Machine-learning estimates, not calculations

| formula | space group | case | functional | remark | result |
|---|---|---|---|---|---|
| β-Si3N4 | P63/m | C on N's site next to Zr on Si's site | ML-estimated HSE06 | shallow levels aren't counted | E(+/0) - E_VBM 1.27 eV |
| rhombohedral LaAlO3 | R-3c | Ca–Ni complex (Ca_La–Ni_Al) | surrogate HSE06 | shallow levels aren't counted | E(0/-) - E_VBM 1.12 eV |
| monoclinic HfO2 | - | Sn–Co complex (Sn_Hf–Co_i) | ML-predicted HSE06 | shallow levels aren't counted | E(-/2-) - E_VBM 4.57 eV |
| GaN | - | O-for-N substitution paired with vanadium in an interstitial position | ML-estimated HSE06 | shallow levels aren't counted | E(3+/2+) - E_VBM 1.43 eV |